Learned estimates of DFT results for possibly hypothetical materials (not simulated directly)

| Crystal | Symmetry | System | Theory | Site-exchange energy for two neighboring atoms [eV] |
|---|---|---|---|---|
| Na24U4Te3O21 | P21/m | Na and U on each other's sites, charge: 0 | ML-r²SCAN | 3.26 |
| hexagonal Cu₂Pd | P6₃/mmc, #194 | pair of Cu_Pd and Pd_Cu antisite defects, charge: 0 | ML-r²SCAN | 0.17 |
| SiTcMo2Pb3 | Cmcm | Si and Pb on each other's sites, charge: 0 | ML-r²SCAN | 1.53 |
| orthorhombic cobalt monophosphide | - | pair of Co_P and P_Co antisite defects, charge: 0 | ML-r²SCAN | 4.08 |